Machine-learning estimates, not calculations

At the surrogate hybrid DFT (HSE06) level, the Fe–O complex (Fe$_{\mathrm{i}}$–O$_{\mathrm{i}}$) in HfO$_2$ (Pca2$_1$) shows a binding energy for Fe$_{\mathrm{i}}^{+}$ + O$_{\mathrm{i}}^{2-}$ -> (Fe$_{\mathrm{i}}$-O$_{\mathrm{i}}$)$^{-}$ (energy released on pairing) of 0.72 eV.
At the ML-hybrid DFT (HSE06) level, the Pt–F complex (Pt$_{\mathrm{Si}}$–F$_{\mathrm{i}}$) in 4H-SiC (remark: shallow levels aren't counted) shows a donor level (+/0) above E$_v$ of 0.92 eV.